Estimated by a model fitted to DFT

rhombohedral LaAlO3 [R-3c], Cu on Al's site next to Se on O's site by estimated HSE06 hybrid DFT → pair binding energy ($\mathrm{Cu_{Al}}^{-}$ + $\mathrm{Se_{O}}^{+}$ ⇌ ($\mathrm{Cu_{Al}}$–$\mathrm{Se_{O}}$)$^{0}$, isolated defects minus complex) 1.27 eV
monoclinic HfO2 [P21/c], Ca on Hf's site next to Cd on Hf's site by estimated HSE06 hybrid DFT → pair binding energy ($\mathrm{Ca_{Hf}}^{0}$ + $\mathrm{Cd_{Hf}}^{2-}$ ⇌ ($\mathrm{Ca_{Hf}}$–$\mathrm{Cd_{Hf}}$)$^{2-}$, isolated defects minus complex) 0.97 eV
cubic indium oxide, complex of As at the O position and Y at the In position by ML-estimated HSE06 hybrid DFT → pair binding energy ($\mathrm{As_{O}}^{-}$ + $\mathrm{Y_{In}}^{0}$ ⇌ ($\mathrm{As_{O}}$–$\mathrm{Y_{In}}$)$^{-}$, isolated defects minus complex) -0.29 eV
beta-silicon nitride [P6$_{3}$/m], complex of Ca at the Si position and Mg at the Si position by ML-estimated HSE06 hybrid DFT → pair binding energy (E$_{F}$ at midgap, isolated defects minus complex) -1.67 eV